Estimated by a model fitted to DFT

Within estimated r²SCAN+rVV10, YGa2(11-20) (P6/mmm) grown on Mo2GaC(0001) (P63/mmc) is found to have an ideal work of separation of 3.9 J/m^2.
Within estimated r²SCAN+rVV10, Pd(100) (Fm-3m) grown on Mo2N(100) (I41/amd) is found to have an ideal work of separation of 3.77 J/m^2.
Within estimated r²SCAN+rVV10, WC(10-11) (P-6m2) grown on ZrC(100) (Fm-3m) is found to have an ideal work of separation of 3.05 J/m^2.
Within estimated r²SCAN+rVV10, P63/mcm Ti5Si3(0001) on R-3m Cs2O(0001) (remark: this method failed a lab check: work of separation) is found to have an ideal work of separation of 1.59 J/m^2.
ZrSiS(001) (P4/nmm) grown on BaMg2Bi2(0001) (P-3m1) was studied in estimated r²SCAN+rVV10 (remark: this method failed a lab check: work of separation), where its ideal work of separation equals 0.47 J/m^2.
Within estimated r²SCAN+rVV10, PdGa(100) (P213) grown on KI(100) (Fm-3m) (remark: this method failed a lab check: work of separation) is found to have an ideal work of separation of 0.62 J/m^2.
Within estimated r²SCAN+rVV10, CoSi2(110) (Fm-3m) grown on Cu2WS4(001) (I-42m) (remark: this method failed a lab check: work of separation) is found to have an ideal work of separation of 0.55 J/m^2.
Pm-3m TmMg(110) on Fm-3m TaN(100) was studied in estimated r²SCAN+rVV10, where its ideal work of separation equals 2.73 J/m^2.
TaB2(0001) (P6/mmm) grown on Mo(111) (Im-3m) was studied in estimated r²SCAN+rVV10, where its ideal work of separation equals 4.99 J/m^2.
YNi2(100) (Fd-3m) grown on LuPd(110) (Pm-3m) was studied in estimated r²SCAN+rVV10, where its ideal work of separation equals 2.91 J/m^2.
Within estimated r²SCAN+rVV10, Cu2GeTe3(121) (Imm2) grown on LiGa(110) (Fd-3m) is found to have an ideal work of separation of 1.29 J/m^2.
Ti(10-10) (P63/mmc) grown on Sr3Ti2O7(001) (I4/mmm) was studied in estimated r²SCAN+rVV10 (remark: this method failed a lab check: work of separation), where its ideal work of separation equals 2.21 J/m^2.